Estimates for ideal, clean interfaces

CaTiO3(001) (Pnma) covered by Cu3NbS4(110) (P-43m) by ML-predicted r2SCAN+rVV10 => W_sep 0.93 J m-2
Pm-3m ScPt3(111) on Fm-3m Li2O(111) by ML-predicted r2SCAN+rVV10 (remark: this method failed a lab check: work of separation) => W_sep 1.25 J m-2